Neural-network predictions for real and hypothetical materials:

Calculations on non-crystalline 78Ta2O5·22Al2O3 with ML-r2SCAN+rVV10 (remark: a learned potential made the glass) yield a ΔEf of -3.1 eV/atom.

With ML-r2SCAN+rVV10, we obtain for non-crystalline 58.2SnO2·25.5Al2O3·16.3In2O3 (remark: a learned potential made the glass) a ΔEf of -2.2 eV/atom.

Calculations on a-Co67Zr14Fe9B10 with ML-r²SCAN (remark: a learned potential made the glass) yield a ΔEf of 0.0 eV/atom.

Calculations on non-crystalline 61SrO·39SiO2 with ML-r2SCAN+rVV10 (remark: a learned potential made the glass) yield a ΔEf of -3.2 eV/atom.